Estimated by a model fitted to DFT

| Compound | Theory | W_sep [J m⁻²] |
|---|---|---|
| film of Ta2Se(001) on Ni3Sn4(20-1) | ML-r2SCAN+rVV10 | 0.7 |
| P-62m TaN(10-11) on P63/mmc ZrNi3(10-10) | ML-r2SCAN+rVV10 | 3.7 |